Estimated by a model fitted to DFT

Li2S(110) covered by BiFeO3(11-20); surrogate r2SCAN+rVV10; ideal work of separation 1.45 J/m2
I4/mmm TiAl3(101) on Pm-3m CoAl(110); surrogate r2SCAN+rVV10; ideal work of separation 3.63 J/m2
cubic ZrO2(111) covered by bcc W(110); surrogate r2SCAN+rVV10 (remark: this method failed a lab check: work of separation); ideal work of separation 1.77 J/m2
P-3m1 PtTe2(0001) on P-3m1 Zr5Te6(11-20); surrogate r2SCAN+rVV10; ideal work of separation 0.89 J/m2
YIr2(110) covered by Pd16S7(110); surrogate r2SCAN+rVV10; ideal work of separation 3.57 J/m2
P6/mmm LaZn5(10-10) on P63/mmc Re(10-10); surrogate r2SCAN+rVV10; ideal work of separation 3.35 J/m2
HoS(100) covered by Ti2AlC(0001); surrogate r2SCAN+rVV10; ideal work of separation 2.32 J/m2
MgO(100) covered by PaN(111); surrogate r2SCAN+rVV10 (remark: this method failed a lab check: work of separation); ideal work of separation 1.11 J/m2
PtCoO2(0001) covered by NiAl(110); surrogate r2SCAN+rVV10; ideal work of separation 5.62 J/m2
Ag2BaSnS4(010) covered by IrGe(011); surrogate r2SCAN+rVV10 (remark: this method failed a lab check: work of separation); ideal work of separation 0.86 J/m2
WN(10-10) covered by AlB2-type YSi2(10-11); surrogate r2SCAN+rVV10; ideal work of separation 1.38 J/m2
LaBi(100) covered by NbIr(101); surrogate r2SCAN+rVV10; ideal work of separation 2.18 J/m2